intermetallic Pt3Y5 (No. 6) by ML-r²SCAN -> E_f -1.1 eV/atom
intermetallic MgPb3 (No. 187) by ML-r²SCAN -> E_f 0.0 eV/atom
intermetallic YZrAg4 (No. 123) by ML-r²SCAN -> E_f -0.2 eV/atom
MgNiF4 (magnesium nickel fluoride) (No. 65) by ML-r2SCAN+U -> E_f -3.1 eV/atom